Estimated by a model fitted to DFT

Formula, Theory, Remark, Result
Fm-3m HfC(100) on Pnma Sb2Se3(100), ML-r²SCAN+rVV10, this method failed a lab check: work of separation, work per unit area to separate the interface into two free surfaces 0.6 J/m2
film of hexagonal close-packed Os(0001) on trigonal CaI2(0001), ML-r²SCAN+rVV10, this method failed a lab check: work of separation, work per unit area to separate the interface into two free surfaces 0.4 J/m2
film of ε-Ni3N(10-11) on trigonal Ag2F(10-10), ML-r²SCAN+rVV10, -, work per unit area to separate the interface into two free surfaces 2.6 J/m2
film of tetragonal AgInSe2(101) on orthorhombic YF3(010), ML-r²SCAN+rVV10, -, work per unit area to separate the interface into two free surfaces 0.4 J/m2
film of hexagonal LaGa2(10-12) on kesterite-type Cu2ZnGeTe4(001), ML-r²SCAN+rVV10, this method failed a lab check: work of separation, work per unit area to separate the interface into two free surfaces 2.2 J/m2
film of body-centered cubic Ta(100) on cubic Cu3Au(100), ML-r²SCAN+rVV10, -, work per unit area to separate the interface into two free surfaces 4 J/m2
film of cubic PrH2(111) on body-centered cubic Nb(111), ML-r²SCAN+rVV10, -, work per unit area to separate the interface into two free surfaces 2.4 J/m2
Fm-3m LaTe(100) on Immm K2PtS2(001), ML-r²SCAN+rVV10, this method failed a lab check: work of separation, work per unit area to separate the interface into two free surfaces 0.3 J/m2
film of double perovskite Ca3WO6(010) on cubic GaP(110), ML-r²SCAN+rVV10, -, work per unit area to separate the interface into two free surfaces 1.4 J/m2
Pm-3m TiRu(111) on Fm-3m LuS(100), ML-r²SCAN+rVV10, -, work per unit area to separate the interface into two free surfaces 2.9 J/m2
film of TiO2(110) [P42/mnm] on orthorhombic Zn2SnO4(100) [spinel (110)], ML-r²SCAN+rVV10, -, work per unit area to separate the interface into two free surfaces 1.5 J/m2
film of tetragonal Sn(101) on orthorhombic FeAl6(100), ML-r²SCAN+rVV10, -, work per unit area to separate the interface into two free surfaces 1.4 J/m2
film of hexagonal BN(0001) on tetragonal NiF2(110), ML-r²SCAN+rVV10, -, work per unit area to separate the interface into two free surfaces 0.3 J/m2
film of hexagonal ScB2(10-11) on hexagonal AlB2(10-12), ML-r²SCAN+rVV10, -, work per unit area to separate the interface into two free surfaces 3 J/m2
film of cubic VN(100) on full-Heusler Co2FeAl(110), ML-r²SCAN+rVV10, -, work per unit area to separate the interface into two free surfaces 2.5 J/m2
film of α-Ga(100) on rhombohedral Ni3C(01-12), ML-r²SCAN+rVV10, -, work per unit area to separate the interface into two free surfaces 3.5 J/m2
film of delafossite PtCoO2(0001) on hexagonal LaGa2(0001), ML-r²SCAN+rVV10, -, work per unit area to separate the interface into two free surfaces 5.1 J/m2
film of hexagonal Ti(10-11) on monoclinic ZnV2O6(10-1), ML-r²SCAN+rVV10, this method failed a lab check: work of separation, work per unit area to separate the interface into two free surfaces 5.2 J/m2
Cr(110)/Sr-terminated orthorhombic perovskite-type SrHfO3(010) interface, ML-r²SCAN+rVV10, this method failed a lab check: a work of adhesion's change between two substrates, reversible work per unit area to separate the interface into two free surfaces 1.4 J/m2
film of trigonal Ti6O(10-10) on MAX-phase V2GaC(0001), ML-r²SCAN+rVV10, -, work per unit area to separate the interface into two free surfaces 4.3 J/m2
film of cubic Nb3Al2C(110) on B3 BeTe(110), ML-r²SCAN+rVV10, this method failed a lab check: work of separation, work per unit area to separate the interface into two free surfaces 1.6 J/m2
film of body-centered cubic W(100) on monoclinic TaAs2(20-1), ML-r²SCAN+rVV10, -, work per unit area to separate the interface into two free surfaces 3.9 J/m2
I4/mcm V5Si3(101) on Pmmn Cu3Al(100), ML-r²SCAN+rVV10, -, work per unit area to separate the interface into two free surfaces 3.4 J/m2
film of tetragonal InGaSb2(100) [zincblende (110)] on rhombohedral RbNdS2(10-14), ML-r²SCAN+rVV10, -, work per unit area to separate the interface into two free surfaces 0.4 J/m2
film of cubic YPd3(110) on AlB2-type ThNi2(10-10), ML-r²SCAN+rVV10, -, work per unit area to separate the interface into two free surfaces 4.1 J/m2
Pm-3m YZn(110) on Pm-3n Nb3Te(110), ML-r²SCAN+rVV10, -, work per unit area to separate the interface into two free surfaces 3.3 J/m2
R-3m CaCN2(01-12) on R-3m NaLuS2(10-14), ML-r²SCAN+rVV10, -, work per unit area to separate the interface into two free surfaces 0.6 J/m2
film of hexagonal Hf(0001) on trigonal BaSb2O6(11-20), ML-r²SCAN+rVV10, this method failed a lab check: work of separation, work per unit area to separate the interface into two free surfaces 5 J/m2
film of cubic CuI(100) on tetragonal AgGaS2(101), ML-r²SCAN+rVV10, -, work per unit area to separate the interface into two free surfaces 0.5 J/m2
P6/mmm YbSi2(10-11) on P63/mmc Ti2AlC(0001), ML-r²SCAN+rVV10, -, work per unit area to separate the interface into two free surfaces 3.5 J/m2
film of monoclinic BaBiO3(111) on tetragonal AlInAs2(112) [zincblende (110)], ML-r²SCAN+rVV10, -, work per unit area to separate the interface into two free surfaces 1.9 J/m2
film of TaN(10-10) [P-6m2] on orthorhombic BaZnF4(010), ML-r²SCAN+rVV10, this method failed a lab check: work of separation, work per unit area to separate the interface into two free surfaces 0.6 J/m2